Approximate values from a learned model for materials that may not exist (not simulated directly)

## Ba₂NdFeO₆ in Fm-3m
ML-r²SCAN+U results
remark: 4f levels left out
estimated band gap: 1.31 eV

## Y₅Te₆Bi₂ in P2₁, (0 0 1)-oriented surface
ML-RPBE results
ΔE_H (RPBE): 0.08 eV

## SrHfO3/YLuO3 on Ba0.5Sr0.5HfO3(001)
an ML model of a dielectric-dependent hybrid with spin–orbit coupling results
remark: this method failed a lab check
valence-band offset (SrHfO₃ minus YLuO₃): -0.87 eV

## CaSi₅O₁₁ in Pnma, (1 0 2)-oriented surface
ML-DFT-r2SCAN results
specific surface energy: 1.35 J m-2